Estimates, from a fitted model

For each compound: ML-estimated Vickers hardness [GPa]; ML-estimated maximum zone-centre phonon frequency [meV]; ML-estimated volume per atom [Å³]; ML-estimated shear modulus [GPa]; ML-estimated thermal conductivity k [W m⁻¹ K⁻¹]
Yb₆MgAl₇Fe₂Si₄: 6.2, 48.2, 18.62, 54, 1.77
PrZnCuSe₃: 2.39, 26.7, 22.5, 27.7, 0.98
Zr₂GeC: 4.59, 68.9, 16.06, 94, 25.8
Er2Pd2O7: 12.9, 83.0, 11.53, 91, 4.81
GdAl₁.₃Si₀.₇: 4.84, 45.6, 20.1, 56, 12.4
Mn₀.₈Fe₀.₂TiO₃: 6.9, 87.4, 10.99, 66, 2.96
BSe3: 1.56, 90.3, 23.0, 10.4, 3.17
BPd: 9.8, 93.8, 10.32, 72, 39.5